Estimated by a model fitted to DFT

We ran ML-predicted DFT-HSE06 on In at the Hf position neighboring Sr at the Hf position (In_Hf–Sr_Hf) in ferroelectric orthorhombic hafnia and found that its pair binding energy (In_Hf[-1] + Sr_Hf[+1] ⇌ (In_Hf–Sr_Hf)[0], energy cost of separating the pair) is 0.6 eV.